At the ML-r2SCAN+rVV10 with HSE06 band edges level, Nb(110) on SnO2-ended BaSnO3(001) (cubic perovskite structure) shows an electron barrier of -0.7 eV.
At the ML-r2SCAN+rVV10, quasi-harmonic to first order level, triclinic Y3Ti3Si3Te5Se (P1) shows a mean linear thermal expansion at 300 K by r2SCAN of 11 10⁻⁶/K.